BaSrO2 (R-3m), interstitial Be
functional: an ML model of the study of a defect (r²SCAN, against HSE06's band edges)
remark: further charges may be stable
defect formation energy at mid-gap under the most favorable growth conditions: -0.9 eV

AgZnInTe3 (Cm), Sr on Ag's site, in the growth that favours it most
functional: ML-r²SCAN+rVV10 with HSE06 band edges
remark: further charges may be stable
E_form (EF at midgap): 1.8 eV

triclinic ordered Bi2Se2.25S0.75 (P-1), sulfur-site vacancy, in the growth that favours it most
functional: ML-r²SCAN+rVV10 with HSE06 band edges
remark: further charges may be stable
E_form (EF at midgap): 0.3 eV

tetragonal Nd10S19 (P42/n), iodine dopant on a sulfur site, in the growth that favours it most
functional: ML-r²SCAN with HSE06 band edges
remark: further charges may be stable
E_form (EF at midgap): 1.4 eV

cubic MgSe4Tb2 (Fd-3m), selenium-site vacancy, in the growth that favours it most
functional: ML-r²SCAN with HSE06 band edges
remark: further charges may be stable
E_form (EF at midgap): 0.6 eV

monoclinic ordered In0.25Ga0.75N (Cm), chromium dopant on a gallium site
functional: an ML model of the study of a defect (r²SCAN, against HSE06's band edges)
remark: further charges may be stable
defect formation energy at mid-gap under the most favorable growth conditions: 0.5 eV

orthorhombic Ag2S2SnTe (Cmc21), tin-site vacancy, in the growth that favours it most
functional: ML-r²SCAN+rVV10 with HSE06 band edges
remark: further charges may be stable
E_form (EF at midgap): 1.2 eV

Ag2Al2Se3S (C2), Sb on S's site
functional: an ML model of the study of a defect (r²SCAN, against HSE06's band edges)
remark: further charges may be stable
defect formation energy at mid-gap under the most favorable growth conditions: 1.5 eV

Na3PSe4 (Pmn21), interstitial H
functional: an ML model of the study of a defect (r²SCAN, against HSE06's band edges)
remark: further charges may be stable
defect formation energy at mid-gap under the most favorable growth conditions: 1.6 eV

cubic ordered Mg0.75Zn0.25Te (P-43m), magnesium-site vacancy, in the growth that favours it most
functional: ML-r²SCAN+rVV10 with HSE06 band edges
remark: further charges may be stable
E_form (EF at midgap): 1.3 eV

triclinic Li9Na3O12Pu2 (P-1), strontium dopant on a plutonium site
functional: an ML model of the study of a defect (r²SCAN, against HSE06's band edges, with one trapped carrier's self-interaction removed)
remark: further charges may be stable
defect formation energy at mid-gap under the most favorable growth conditions: 3.4 eV

tetragonal CN2Zn (I-42d), interstitial hydrogen
functional: an ML model of the study of a defect (r²SCAN, against HSE06's band edges, with one trapped carrier's self-interaction removed)
remark: further charges may be stable
defect formation energy at mid-gap under the most favorable growth conditions: 1.8 eV

B2SbSe4 (P4/nnc), As on Se's site, in the growth that favours it most
functional: ML-r²SCAN+rVV10 with HSE06 band edges
remark: further charges may be stable
E_form (EF at midgap): 0.5 eV

GaTa3N6 (R-3), Zn on Ga's site
functional: an ML model of the study of a defect (r²SCAN, against HSE06's band edges)
remark: further charges may be stable
defect formation energy at mid-gap under the most favorable growth conditions: 1.3 eV

monoclinic S17Sr2V6 (P21), native strontium interstitial, in the growth that favours it most
functional: ML-r²SCAN with HSE06 band edges
remark: further charges may be stable
E_form (EF at midgap): 2.2 eV

orthorhombic HfO2 (Pbca), silicon dopant on a hafnium site, in the growth that favours it most
functional: ML-r²SCAN with HSE06 band edges
remark: further charges may be stable
E_form (EF at midgap): 3.2 eV

orthorhombic Ag2Cl4Sn (Fmm2), chlorine-site vacancy, in the growth that favours it most
functional: ML-r²SCAN+rVV10 with HSE06 band edges
remark: further charges may be stable
E_form (EF at midgap): 1.2 eV

tetragonal Ga2GeSe (I-42d), aluminum dopant on a germanium site, in the growth that favours it most
functional: ML-r²SCAN with HSE06 band edges
remark: further charges may be stable
E_form (EF at midgap): 0.6 eV

orthorhombic AgCaS3Y (P212121), calcium on the silver site, in the growth that favours it most
functional: ML-r²SCAN with HSE06 band edges
remark: further charges may be stable
E_form (EF at midgap): 1.6 eV

monoclinic O6P2Zn (C2/c), iron dopant on an oxygen site, in the growth that favours it most
functional: ML-r²SCAN with HSE06 band edges
remark: further charges may be stable
E_form (EF at midgap): 2.9 eV

orthorhombic BeN8OSi6 (Imm2), silicon-site vacancy, in the growth that favours it most
functional: ML-r²SCAN with HSE06 band edges
remark: further charges may be stable
E_form (EF at midgap): 7.5 eV

cubic Ba2O6ScTa (Fm-3m), magnesium dopant on a scandium site, in the growth that favours it most
functional: ML-r²SCAN with HSE06 band edges
remark: further charges may be stable
E_form (EF at midgap): -0.8 eV

rhombohedral ordered Mg0.5Zn0.5O (R-3m), interstitial cesium, in the growth that favours it most
functional: ML-r²SCAN with HSE06 band edges
remark: further charges may be stable
E_form (EF at midgap): 7.9 eV

rhombohedral O16Sr2Zr7 (R-3), interstitial hydrogen, in the growth that favours it most
functional: ML-r²SCAN with HSE06 band edges
remark: further charges may be stable
E_form (EF at midgap): 0.9 eV

rhombohedral Ge3Ir2S3 (R-3), bromine dopant on a sulfur site, in the growth that favours it most
functional: ML-r²SCAN with HSE06 band edges
remark: further charges may be stable
E_form (EF at midgap): 2.0 eV

CaZnSi2O6 (C2/c), P on Si's site, in the growth that favours it most
functional: ML-r²SCAN with HSE06 band edges
remark: further charges may be stable
E_form (EF at midgap): 0.4 eV

ZnIn2GeN4 (I-42m), Al on Zn's site
functional: an ML model of the study of a defect (r²SCAN, against HSE06's band edges, with one trapped carrier's self-interaction removed)
remark: further charges may be stable
defect formation energy at mid-gap under the most favorable growth conditions: -0.8 eV

trigonal Ge2P2Se5 (P-3m1), interstitial silver
functional: an ML model of the study of a defect (r²SCAN+rVV10, against HSE06's band edges)
remark: further charges may be stable
defect formation energy at mid-gap under the most favorable growth conditions: 0.8 eV

monoclinic Al2Cu2S3Se (C2), antimony dopant on a selenium site, in the growth that favours it most
functional: ML-r²SCAN with HSE06 band edges
remark: further charges may be stable
E_form (EF at midgap): 1.5 eV

Ti7GeO16 (Immm), interstitial O
functional: an ML model of the study of a defect (r²SCAN, against HSE06's band edges)
remark: further charges may be stable
defect formation energy at mid-gap under the most favorable growth conditions: 2.8 eV

monoclinic Ag5CeRa2S6 (C2/m), cerium on the sulfur site, in the growth that favours it most
functional: ML-r²SCAN+rVV10 with HSE06 band edges
remark: further charges may be stable
E_form (EF at midgap): 4.2 eV

monoclinic Ag2CdO2S2Si (C2), fluorine dopant on an oxygen site
functional: an ML model of the study of a defect (r²SCAN, against HSE06's band edges)
remark: further charges may be stable
defect formation energy at mid-gap under the most favorable growth conditions: 0.7 eV